Estimated by a model fitted to DFT

4H-SiC, +2 state of diffusing Mg interstitials; ML-predicted r2SCAN; energy barrier for diffusion (excluding formation): 2.46 eV